Task: estimate the ML-RPBE result for the (100) Sn2La5Te2 surface (space group Cmce).
Answer: adsorption energy of OH by RPBE -2.07 eV

Task: estimate the ML-RPBE result for the (10-17) surface of Bi2AsSe (space group R-3m).
Answer: adsorption energy of H by RPBE 0.31 eV

Q: What does ML-RPBE give for the (100) surface of NiPd2Si3 (space group Pnma)?
A: The adsorption energy of N by RPBE is 0.03 eV.

Q: What does ML-BEEF-vdW, on RPBE's structures give for the (111) HfB surface (space group Cmcm)?
A: The adsorption energy of H by BEEF-vdW is -0.86 eV.

Task: estimate the ML-r2SCAN result for the (101) surface of BaPt2Sb2 (space group C2/m).
Answer: adsorption energy of H by r2SCAN -0.09 eV

Task: estimate the ML model of the study of adsorption in HSE06+D4 (starting from r2SCAN's structures) result for the (101) Al4V2Hf surface (space group I4/mmm).
Answer: adsorption energy of O by HSE06+D4 -2.08 eV

Q: What does ML-RPBE give for the (001) Mg26O25 surface (space group Pmmm)?
A: The adsorption energy of CO by RPBE is -0.61 eV.

Task: estimate the ML model of the study of adsorption in HSE06+D4 (starting from r2SCAN's structures) result for the (001) surface of K5Li12N20 (space group C2/m).
Answer: adsorption energy of CO by HSE06+D4 -0.69 eV

Task: estimate the ML model of the study of adsorption in HSE06+D4 (starting from r2SCAN's structures) result for the (001) C7H9NO2 surface (space group P-1).
Answer: adsorption energy of F by HSE06+D4 0.92 eV

Q: What does ML-RPBE give for the (101) IrNi2Cr surface (space group Imma)?
A: The adsorption energy of Cl by RPBE is -1.34 eV.

Task: estimate the ML-RPBE result for the (105) Pt6RhMg5 surface (space group Immm).
Answer: adsorption energy of C by RPBE 2.16 eV

Task: estimate the ML-r2SCAN result for the (10-10) La4Co11Gd3 surface (space group P6/mmm).
Answer: adsorption energy of OOH by r2SCAN 1.39 eV